Surrogate-model predictions

## orthorhombic Sr2Nb2O7 (010) on cubic ZnAl2O4 (110)
ML-predicted r2SCAN+rVV10 results
interfacial work of separation: 1.2 J m⁻²

## body-centered cubic Na (100) on cubic TiN (100)
ML-predicted r2SCAN+rVV10 results
interfacial work of separation: 0.57 J m⁻²

## cubic HfO2 (111) on orthorhombic CuSbS2 (001)
ML-predicted r2SCAN+rVV10 results
interfacial work of separation: 0.52 J m⁻²

## orthorhombic Mo2C (101) on orthorhombic SrGa2Te4 (110)
ML-predicted r2SCAN+rVV10 results
remark: this method failed a lab check: work of separation
interfacial work of separation: 2.54 J m⁻²

## P63/mmc MnSb(10-10) on Pm-3n Mo3Ge(100)
ML-predicted r2SCAN+rVV10 results
interfacial work of separation: 2.89 J m⁻²

## MgCu2-type ScNi2 (100) on cubic Laves phase MgCu2 (110)
ML-predicted r2SCAN+rVV10 results
interfacial work of separation: 3.32 J m⁻²

## Pt (111) on a Sc-terminated ScB2 (11−21) (aluminium diboride structure) substrate
ML-predicted r2SCAN+rVV10 results
remark: this method has passed no lab check, and failed one on pairs that react
interfacial work of separation: 4.11 J m⁻²

## Fddd TiSi2(001) on Pm-3m FeNi3(111)
ML-predicted r2SCAN+rVV10 results
interfacial work of separation: 4.47 J m⁻²

## bcc Cr (111) on monoclinic Ni3Sn4 (20-1)
ML-predicted r2SCAN+rVV10 results
interfacial work of separation: 3.57 J m⁻²

## La (001) on a TaC (001) (rock salt structure) substrate
ML-predicted r2SCAN+rVV10 results
remark: this method has passed no lab check, and failed one on pairs that react
interfacial work of separation: 2.28 J m⁻²

## Zn (0001) on a LaAlO3 (10−14) (rhombohedral perovskite structure) substrate
ML-predicted r2SCAN+rVV10 results
remark: this method failed a lab check: a work of adhesion's change between two substrates
interfacial work of separation: 0.81 J m⁻²

## hexagonal Mg (0001) on tetragonal Cr5B3 (001)
ML-predicted r2SCAN+rVV10 results
interfacial work of separation: 2.86 J m⁻²

## ζ-Fe2N-type V2C (111) on tetragonal FePt (101)
ML-predicted r2SCAN+rVV10 results
interfacial work of separation: 3.84 J m⁻²

## cubic TbHg (100) on rhombohedral BaGeF6 (10-10)
ML-predicted r2SCAN+rVV10 results
remark: this method failed a lab check: work of separation
interfacial work of separation: 2.8 J m⁻²

## Na (110) on an YOF (0001) (rhombohedral oxyfluoride structure) substrate
ML-predicted r2SCAN+rVV10 results
remark: this method failed a lab check: a work of adhesion's change between two substrates
interfacial work of separation: 0.46 J m⁻²

## hexagonal MoN (10-10) on MgCu2-type NdPt2 (100)
ML-predicted r2SCAN+rVV10 results
interfacial work of separation: 3.42 J m⁻²